Estimated by a model fitted to DFT

Fd-3m LaPt2(111) on C2/m NbSb2(10-1) was studied in ML-estimated r2SCAN+rVV10, where its interfacial work of separation equals 2.21 J/m^2.
Within ML-estimated r2SCAN+rVV10, a film of Co₂FeAl(111) [Fm3̄m] on W(111) [Pm3̄n] is found to have an interfacial work of separation of 6.55 J/m^2.
Within ML-estimated r2SCAN+rVV10, a film of TiB₂(0001) [P6/mmm] on BiOF(001) [P4/nmm] (remark: this method failed a lab check: work of separation) is found to have an interfacial work of separation of 2.64 J/m^2.
Within ML-estimated r2SCAN+rVV10, Pm-3m NdCd(111) on Fm-3m Ir2P(100) is found to have an interfacial work of separation of 4.24 J/m^2.
Within ML-estimated r2SCAN+rVV10, Pm-3m TiRe(100) on Fd-3m LaPt2(111) is found to have an interfacial work of separation of 3.73 J/m^2.
Within ML-estimated r2SCAN+rVV10, a film of Li(100) [Im3̄m] on ThNi₂(101̄1) [P6/mmm] is found to have an interfacial work of separation of 1.4 J/m^2.
Pm-3m LaSn3(110) on Pm-3n Mo3Ge(110) was studied in ML-estimated r2SCAN+rVV10, where its interfacial work of separation equals 3.67 J/m^2.
Within ML-estimated r2SCAN+rVV10, Fm-3m Ir(100) on Cmcm NiB(010) is found to have an interfacial work of separation of 4.14 J/m^2.
a film of Mo₃B₂(100) [P4/mbm] on GeTe(111) [Fm3̄m] was studied in ML-estimated r2SCAN+rVV10 (remark: this method failed a lab check: work of separation), where its interfacial work of separation equals 2.84 J/m^2.
Within ML-estimated r2SCAN+rVV10, a film of TaN(101̄0) [P6̄2m] on FeNi₃(100) [Pm3̄m] is found to have an interfacial work of separation of 4.49 J/m^2.
Within ML-estimated r2SCAN+rVV10, a film of Pm(0001) [P6₃/mmc] on Ni(100) [Fm3̄m] is found to have an interfacial work of separation of 3.8 J/m^2.
C2/m Sr2Ru3O10(10-1) on I4/mcm Mo2B(001) was studied in ML-estimated r2SCAN+rVV10, where its interfacial work of separation equals 5.41 J/m^2.
Within ML-estimated r2SCAN+rVV10, P63/mmc Mo2GaC(10-10) on P42/mnm MgF2(110) (remark: this method failed a lab check: work of separation) is found to have an interfacial work of separation of 0.54 J/m^2.
Within ML-estimated r2SCAN+rVV10, a film of PbF₂(110) [Fm3̄m] on LaAlO₃(112̄0) [R3̄c] is found to have an interfacial work of separation of 1.27 J/m^2.
a film of TaNi₃(100) [Pmmn] on BaI₂(101) [Pnma] was studied in ML-estimated r2SCAN+rVV10 (remark: this method failed a lab check: work of separation), where its interfacial work of separation equals 0.93 J/m^2.
Within ML-estimated r2SCAN+rVV10, a film of MoP₂(010) [Cmc2₁] on Mg(101̄0) [P6₃/mmc] is found to have an interfacial work of separation of 2.29 J/m^2.
a film of Se(101̄0) [P3₁21] on HfSiO₄(110) [I4₁/amd] was studied in ML-estimated r2SCAN+rVV10, where its interfacial work of separation equals 0.27 J/m^2.
a film of Ti₅Si₃(101̄0) [P6₃/mcm] on Cs₂TeBr₆(100) [Fm3̄m] was studied in ML-estimated r2SCAN+rVV10 (remark: this method failed a lab check: work of separation), where its interfacial work of separation equals 0.72 J/m^2.
Within ML-estimated r2SCAN+rVV10, a film of W(110) [Im3̄m] on CsPbCl₃(100) [Pm3̄m] (remark: this method failed a lab check: work of separation) is found to have an interfacial work of separation of 1.08 J/m^2.
Within ML-estimated r2SCAN+rVV10, Pm-3m TbHg(100) on Fm-3m Ir(100) is found to have an interfacial work of separation of 4.83 J/m^2.
Within ML-estimated r2SCAN+rVV10, a film of TbZn(100) [Pm3̄m] on BeSe(110) [F4̄3m] (remark: this method failed a lab check: work of separation) is found to have an interfacial work of separation of 1.54 J/m^2.
a film of ZrC(100) [Fm3̄m] on BaHI(001) [P4/nmm] was studied in ML-estimated r2SCAN+rVV10 (remark: this method failed a lab check: work of separation), where its interfacial work of separation equals 0.36 J/m^2.
a film of ZrIr₃(111) [Pm3̄m] on In₂Ge₂O₇(110) [C2/m] was studied in ML-estimated r2SCAN+rVV10 (remark: this method failed a lab check: work of separation), where its interfacial work of separation equals 2.09 J/m^2.
Within ML-estimated r2SCAN+rVV10, a film of K(100) [Im3̄m] on Ti₂N(110) [P4₂/mnm] is found to have an interfacial work of separation of 0.88 J/m^2.
Within ML-estimated r2SCAN+rVV10, a film of Cu₃Ge(001) [Pmmn] on Al(100) [Fm3̄m] is found to have an interfacial work of separation of 2.26 J/m^2.
Within ML-estimated r2SCAN+rVV10, a film of Zr₂Se(010) [Pnnm] on LiPd(101̄0) [P6̄m2] is found to have an interfacial work of separation of 3.18 J/m^2.
a film of PtGe(001) [Pnma] on Ti(0001) [P6₃/mmc] was studied in ML-estimated r2SCAN+rVV10, where its interfacial work of separation equals 3.79 J/m^2.
Within ML-estimated r2SCAN+rVV10, a film of TiB(101) [Pnma] on BeSe(111)A [F4̄3m] (remark: this method failed a lab check: work of separation) is found to have an interfacial work of separation of 2.47 J/m^2.
a film of HfSe₃(001) [P2₁/m] on K₂HgO₂(001) [I4/mmm] was studied in ML-estimated r2SCAN+rVV10, where its interfacial work of separation equals 0.28 J/m^2.
a film of Ti₂GaN(0001) [P6₃/mmc] on CaTi₂O₄(010) [Cmcm] was studied in ML-estimated r2SCAN+rVV10, where its interfacial work of separation equals 4.12 J/m^2.
Within ML-estimated r2SCAN+rVV10, a film of Mo₃B₂(201) [P4/mbm] on RuAl(110) [Pm3̄m] is found to have an interfacial work of separation of 5.14 J/m^2.
Within ML-estimated r2SCAN+rVV10, a film of NaBr(110) [Fm3̄m] on PbS(110) [Fm3̄m] is found to have an interfacial work of separation of 0.71 J/m^2.